None of the values below was calculated or measured; each is a machine-learned estimate of what the named method would yield. Some random noise has been added.

The estimated HSE06 data give the association energy (energy released on pairing, with all species neutral) for a complex of one Se atom in place of a host Ge atom and substitutional Ta on the Si site at nearest-neighbour separation in SiGe, ordered as zinc blende (the real alloy is random) as 1.2 eV.
Estimated r2SCAN predicts the segregation energy (dopant energy at the best interface site minus that inside the semiconductor) for the Zn_i defect at the boundary between Ge(001) and a film of RhSi (remark: an idealized interface) to be about -2.1 eV.
Next is a defect pair in SiGe with substitutional Pt on the Si site next to the W_Si substitutional defect, where estimated HSE06 puts the binding energy (separated minus paired, all defects neutral) at 0.7 eV.
For an overlayer of Tl(0001) on Si2N2O(110) (sinoite structure) with N at a coverage of 1.00 ML at the buried interface (remark: this method failed its lab check), we find the estimated r2SCAN+rVV10 separation energy per unit area (after relaxation, impurity kept on the side that minimizes the energy) to be 0.45 J/m².
According to estimated HSE06, the association energy (energy released on pairing, with all species neutral) for N substituting for Se paired with an added Ag atom on top of the layer at nearest-neighbour distance in monolayer WSe2 equals 2.7 eV.
The estimated r2SCAN data give the segregation energy (negative when the best interface site is more stable than a site inside the semiconductor) for Pt2Sn3 (relaxed from COD 1522860) on Si(001) with C substituting for Si at the interface (remark: an idealized interface) as -0.4 eV.
The short answer is that the estimated r2SCAN interfacial work of separation (both surfaces relaxed, impurity retained by the one that binds it more strongly) for Cd(0001) on B-ended AlB2(0001) (aluminium diboride structure) with 12.9 atoms of Ti per square nanometre trapped beneath the film (remark: not checked against measurements) is about 2.9 J/m2.
Our estimated HSE06 estimate of the binding energy (neutral pair relative to its separate neutral parts, positive if bound) for a pair of adjacent defects in SiGe (F-43m) comprising substitutional Li on the Ge site and one Ca atom in place of a host Ge atom is about 2.9 eV.
The value we adopt for the estimated HSE06 neutral binding energy (referenced to the two isolated neutral defects, positive if pairing is favoured) of the centre in GaP resulting from the capture of interstitial Sc by a vacant P site is 2.6 eV.
